Estimates for ideal, clean interfaces

Within ML-predicted r2SCAN+rVV10, the CaSnO3(001) [Pnma]/Ho2O2Se(01-11) [P-3m1] interface is found to have a separation work of 1.13 J/m2.
I4/mmm Bi2O2Se(103) on P-4m2 Ga2AsP(100) [zincblende (110)] was studied in ML-predicted r2SCAN+rVV10, where its separation work equals 0.76 J/m2.
Within ML-predicted r2SCAN+rVV10, C2/m CoGe(001) on P-6m2 WC(10-10) is found to have a separation work of 3.79 J/m2.
the HoHg(110) [Pm-3m]/HfO2(001) [P4_2/nmc] interface was studied in ML-predicted r2SCAN+rVV10 (remark: this method failed a lab check: work of separation), where its separation work equals 1.87 J/m2.